Ba6La2Zn2Ga2S15 in P-1, #2 / ML-r²SCAN+rVV10 and HSE06 / optical permittivity ε_opt 5.11
Ti2CoP6O13 in P-1, #2 / ML-DFT (r2SCAN) / clamped-ion permittivity ε_∞ computed with the r2SCAN functional 3.91
CaGa2C2 in P-3m1 / ML-DFT (r2SCAN) / clamped-ion permittivity ε_∞ computed with the r2SCAN functional 9.0
Tl3Cu3Ta2S8 in C2, #5 / ML-DFT (r2SCAN) / clamped-ion permittivity ε_∞ computed with the r2SCAN functional 6.18
CaMnSiO4 in Cmcm, #63 / ML-r²SCANh / optical permittivity ε_opt 3.12
YbTlB4PH17 in P1 / ML-r²SCAN and HSE06 / optical permittivity ε_opt 2.84
Mg4Ti15Sn5PtO46 in Pna2_1, #33 / ML-hybrid DFT (HSE06) / optical permittivity ε_opt 4.76
NiP2S6 in C2 / ML-r²SCAN and r²SCAN+rVV10 / optical permittivity ε_opt 12.3